crystal, symmetry, case, method, remark, result
P63/mmc Co(0001) on Pmn21 Te2SO7(110), -, -, ML-r2SCAN+rVV10 with HSE06 band edges, this method failed a lab check, Schottky barrier Φn 2.34 eV
Cl6KNaTh, "P-31c, No. 163", -, ML-hybrid DFT (HSE06), -, estimated band gap 6.62 eV
"amorphous SiO2/HfO2 with an oxide layer of B, at 3.6×10¹⁴ cations/cm²", -, -, ML-DFT (r2SCAN), a learned potential made the glass; this method failed a lab check; the HfO2 is largely crystalline, threshold voltage shift -0.140 V
monolayer phosphorene on IrO2(110), -, -, ML-r2SCAN+rVV10 with HSE06 band edges, this method failed a lab check, Schottky barrier Φn 0.30 eV
Os(0001) deposited on BaO-terminated BaZrO3(001), -, -, ML-r2SCAN+rVV10 with HSE06 band edges, -, Schottky barrier Φn 2.42 eV
Fe2Mg3O8Ta, "P21, No. 4", -, ML-hybrid DFT (HSE06), without LO-TO splitting, highest phonon wavenumber at q = 0 (without LO–TO splitting) 760 cm⁻¹
Cd(0001) deposited on C-terminated Ti3AlC(001), -, -, ML-r2SCAN+rVV10, this method failed a lab check, ideal work of separation 1.62 J/m^2
Ag3S4Tl, "I-42m, No. 121", -, ML-DFT (r2SCAN), -, average linear thermal expansion coefficient at room temperature 7.9 ppm/K
Ag3Cs2LiP2, "R-3m, No. 166", -, ML-r2SCAN+rVV10, -, "Tr(κL)/3 of the isotopically pure material at room temperature (BTE, r2SCAN functional) 0.99 W m-1 K-1"
GaRh2Sb3, "P-4m2, No. 115", (001) surface, ML-RPBE, -, RPBE adsorption energy of C 3.98 eV
AlSn gate on a-HfSiO4, -, -, ML-DFT (r2SCAN), a learned potential made the glass; this method failed a lab check, EWF 4.14 eV
Cl5LaRb2, "Pnma, No. 62", -, ML-hybrid DFT (HSE06), -, estimated band gap 6.18 eV
RbBa4AcTiS10, P-4m2, -, ML-r2SCAN+rVV10, -, electron effective mass 1.42 m0
ZnCd7Sn8Se16, Pnna, -, ML-r2SCAN and r2SCAN+rVV10, -, ε(0) 28.6
Ba5O6Sr, "C2/m, No. 12", Ag on the Sr site, ML-hybrid DFT (HSE06), further charges may be stable, charge-state transition level (+1/0) referenced to the VBM 0.36 eV
Ag2Sn2Sr, "I4/mmm, No. 139", (001) surface, ML-r2SCAN+rVV10, -, electron work function 3.82 eV